These calculated values have been blurred a little, so none is exact

With approximate HSE06, we obtain for La on Hf's site in monoclinic HfO2 [P21/c] a transition level above valence band (0/-1) of 1.41 eV.